| Crystal | Space group | Theory | Remark | Predicted bandgap [eV] |
|---|---|---|---|---|
| Pd8AgSn2 | Immm | ML-HSE | - | 0.00 |
| BaAu3Pt2 | P6/mmm, no. 191 | ML-HSE | - | 0.00 |
| Rb3Na6CaSe3Br17 | C2/c, no. 15 | ML-DD-RSH-CAM with spin-orbit coupling | - | 4.17 |
| Cs2Mg2InGaSe9 | C2/m, no. 12 | ML-GW (G0W0 from r²SCAN) | - | 3.06 |
| Cu2MgSiTe4 | C2, no. 5 | ML-HSE | - | 1.56 |
| N12H18Te2Se | P-1, no. 2 | ML-HSE | - | 2.99 |
| Tb2FeSb2 | P1, no. 1 | ML-HSE | 4f levels left out | 0.00 |
| Li12Ta4MnO15 | Aem2, no. 39 | ML-HSE | - | 1.78 |
| EuNpO4 | R-3m, no. 166 | ML-HSE | - | 2.17 |
| Lu16Zr15SnO56 | Cm, no. 8 | ML-HSE | - | 5.68 |
| H8C3N2O4F3 | P21/c | ML-GW (G0W0 from r²SCAN) | - | 8.31 |
| Ba3GeSe4 | Pm | ML-DD-r²SCANH with spin-orbit coupling | - | 1.97 |
| Ta12AsO33 | P1, no. 1 | ML-HSE | - | 1.21 |
| AgPb2Nb3O10 | Imm2, no. 44 | ML-HSEsol | - | 2.80 |
| SrTh3Mg3V12O40 | P21/m, no. 11 | ML-HSE | - | 4.35 |
| AgScO2 | P2/m, no. 10 | ML-G0W0 with spin-orbit coupling | - | 3.46 |
| Tl3Ga5Se12 | Ia-3d, no. 230 | an ML model of an optimally tuned hybrid with spin-orbit coupling | - | 1.18 |
| SrGa4Se7 | Pmn21, no. 31 | ML-HSE | - | 2.75 |
| Na2HPO3 | P21/c, no. 14 | ML-HSE | - | 7.26 |
| C9H7Te2N7O6 | P-1, no. 2 | ML-HSE | - | 3.05 |
| La2Ta2Nb3Al3O20 | P21/m, no. 11 | ML-evGW0 | - | 5.15 |
| ScNb2O3F7 | Immm, no. 71 | ML-HSE | - | 5.06 |
| Li6Y4Zn3Pt3O18 | Ima2, no. 46 | ML-G0W0 with spin-orbit coupling | - | 3.43 |
| CuIn5Zn8 | F-43m | ML-HSE | - | 0.00 |